# Neural-network predictions for possibly hypothetical materials

ML-r2SCAN run on Mg₂Ba₃Ga₂ (No. 12) finished: intensity reflection coefficient at 633 nm = 52.2 %
ML-r2SCAN run on CaPtIn₂ (No. 63) finished: intensity reflection coefficient at 633 nm = 51.8 %